Estimated by a model fitted to DFT

Pd(001)–Ca-terminated CaTiO3(010) (orthorhombic perovskite structure) interface
functional: ML-r2SCAN+rVV10
remark: this method failed a lab check: a work of adhesion's change between two substrates
ideal work of separation (W_sep): 1.4 J m-2